Output of a DFT surrogate for materials that may not exist (not calculations).

[ML-DFT-r2SCAN] monoclinic Bi2TiO5 (C2/c), neutral vacant oxygen site (VO), oxygen-rich environment: defect formation enthalpy ΔHf = 3.81 eV
[ML-r2SCAN+rVV10] trigonal Pb2MgCl6 (P-3): effective mass of holes = 2.60 m0
[ML-r2SCAN+rVV10] Si0.746C0.254:H glass (29 at.% H, 2.187 g/cc) (remark: a learned potential made the glass): modulus of elasticity in tension = 103 GPa
[an ML model of the study of adsorption in HSE06+D4 (starting from r2SCAN+rVV10's structures)] ErAgS2 (I41md), (001) surface: HSE06-D4 adsorption energy of CO = -0.59 eV
[ML-DFT-HSE06] (011)-oriented orthorhombic SrCaCrF7 surface (Pnma), from the bulk band edges: E_vac − E_VBM = 8.09 eV
[ML-r2SCAN+rVV10] DyHCl2 (P21/m), (113) surface (remark: 4f levels left out): E_vac − E_VBM = 7.09 eV
[ML-r2SCAN+rVV10] monoclinic Y6RhTe5 (C2/m): shear modulus = 32.8 GPa
[ML-r2SCAN+rVV10] Tl(0001)/OsO2(110) (rutile structure) interface (remark: this method failed a lab check): interfacial cleavage energy = 1.53 J m-2
[ML-DFT-r2SCAN] C22H14O (P-1): low-frequency dielectric constant = 3.99
[ML-r2SCAN+rVV10 with HSE06 band edges] Cmcm Gd3NbO7(100)/R-3m KErS2(10-14) interface (remark: 4f levels left out): hole barrier from Gd3NbO7 into KErS2 = -1.77 eV
[ML-DFT-r2SCAN] ZnGa2Al2 (Ibam): predicted band gap = 0.00 eV
[ML-DFT-r2SCAN] CoW/ZrO2 stack, with 2 interfacial O atoms per nm² (remark: a learned potential made the glass; this method failed a lab check): metal gate effective work function = 4.31 eV
[ML-DFT-HSE06] rhombohedral La3MnFeSe7 (R3): E_form = -1.69 eV per atom
[ML-r2SCAN with HSE06 band edges] HfRu on Si(111) (remark: this method failed a lab check): n-type SBH = 0.41 eV
[ML-DFT-HSE06] orthorhombic C5H4O3N2 (Cmc21): predicted band gap = 3.99 eV
[ML-DFT-r2SCAN] amorphous Ta60Al20W20 oxide (remark: a learned potential made the glass): static k value = 13.2
[ML-DFT-HSE06] triclinic Mo9(PO4)8 (P-1): predicted band gap = 2.57 eV
[ML-DFT-r2SCAN] Li2Zr18B3P3N8 (Pmm2), (001) surface: electron work function = 2.81 eV
[ML-r2SCAN+rVV10 with HSE06 band edges] monolayer WSSe (Se side down) on Ta(110) (remark: this method failed a lab check): n-type SBH = 0.94 eV
[ML-DFT-PBEsol] CaAl2HfO6 (C2/c): low-frequency dielectric constant = 11.7
[ML-DFT (LDA)] cubic Nb6Pd16Ga7 (Fm-3m): E_form = -0.48 eV per atom
[ML-DFT-r2SCAN] (0001)-oriented hexagonal Pt3In2Sn surface (P-6m2): hydrogen adsorption energy calculated with the r²SCAN functional = -0.49 eV
[ML-DFT-r2SCAN] tetragonal BaLaHf2Sc2Ir4 (I-4m2): shear modulus = 28.3 GPa
[ML-DFT-r2SCAN] hexagonal Li6Cu9Mo5O15 (P-6m2): bulk modulus K = 139 GPa
[ML-DFT-r2SCAN] (21-30)-oriented hexagonal La3Pd3Cu2 surface (P-62m): surface energy = 1.02 J m-2
[ML-r2SCAN+U] cubic LaCoO3 (Pm-3m): low-frequency dielectric constant = 53.0
[ML-DFT-r2SCAN] CoFeRhS4 (P4122): intrinsic resistivity at 300 K = 94 μΩ·cm
[ML-r2SCAN+rVV10] R-3c Al2O3(0001) on I-42m Cu2CdSnS4(001) (remark: this method failed a lab check): work of separation (WoS) = 0.90 J m-2
[ML-r2SCAN+U] orthorhombic Co2NbAlO6 (Pnma) (remark: without LO-TO splitting): ω_max(Γ) = 836 cm⁻¹
[ML-DFT-HSE06] Ba3AlF9 (Pnma), Si on Al's site (remark: further charges may be stable): ε(0/-) − Ev = 7.36 eV
[ML-DD-RSH-CAM] Hf3SiO8 (I-42m), Nb on Hf's site (remark: further charges may be stable): ε(0/-) − Ev = 4.99 eV
[ML-DFT-HSE06] Li3V7O19 (P63/m): electronic contribution to the dielectric constant = 3.98